Machine-learning estimates, not calculations

According to estimated r2SCAN+rVV10, P63/mmc Ti (10-10) on Ibam SiS2 (010) (remark: this method failed a lab check: work of separation) has a work of separation (WoS) of 2.1 J/m^2.
At the estimated r2SCAN+rVV10 level, Ia-3d Y3Al5O12(110) on I-42d AgAlS2(101) shows a work of separation (WoS) of 1.3 J/m^2.